Task: estimate the ML-r²SCAN result for Ag2GeS3 (space group Cc).
Answer: bulk modulus 54 GPa